A fitted model's guesses.

ML-r²SCAN run on La3Y24In11Ni in P4/mmm finished: isochoric specific heat at 298 K = 0.247 J/(g K)
ML-r²SCAN run on orthorhombic LuNiSi2 in Cmcm, no. 63 finished: reflectance (633 nm) = 47.1 %
ML-r²SCAN run on orthorhombic Ba2Cu5Pt5Au5 in Cmmm, no. 65 finished: mean interband ε2 from 800 to 2500 nm = 32.3
ML-r²SCAN+rVV10 run on K3TbAs2 in Ibam finished: distance to the next conduction band = 0.67 eV
ML-r²SCAN+rVV10 run on orthorhombic Ge2Th3S5 in C222, no. 21 finished: density = 7.12 g/cm³
ML-r²SCAN run on monoclinic Ba2IrPt in P21/m, no. 11 finished: resistivity times mean free path along worst axis = 85 ×10⁻¹⁶ Ω m²
ML-r²SCAN run on tetragonal Fe2AsRuSe8 in I41md, no. 109 finished: magnetic moment = 0.001 μB per atom
ML-r²SCAN+rVV10 with HSE06 band edges run on Sr4As2O(001) deposited on ScAlN2(010) [wurtzite (10-10)] finished: conduction offset (film less substrate) = -1.22 eV